ML estimates for materials that may not exist:

crystal, space group, case, theory, remark, result
Sc11N5O24, C2, -, ML-r²SCAN and HSE06, -, magnitude of the hydrostatic piezoelectric coefficient dh 1.5 pC/N
Cu2HgGeSeS3, Cm, La substitutional on S, ML-r²SCAN with HSE06 band edges, further charges may be stable, (0/-1) charge transition level below the CBM 0.1 eV
La8Co2S, C2/m, -, ML-DFT-r2SCAN, -, shear sound velocity 1.4 km s⁻¹
Fr2CuAcBr6, Fm-3m, -, ML-DFT-r2SCAN, -, r2SCAN band gap without spin-orbit coupling 2.8 eV
Sr2Si2Se5, Pnma, -, ML-r²SCAN+rVV10, -, predicted direct-gap volume deformation potential aV 1.3 eV
HfTiB3, Cmcm, -, ML-DFT-r2SCAN, -, interband ε2 at 0.75 eV 22
TlCoMnSe3, P21/m, -, ML-DFT-r2SCAN, -, atomisation energy per atom 3.5 eV/atom
LaRhIn, P-62m, -, ML-DFT-r2SCAN, -, shear sound velocity 1.8 km s⁻¹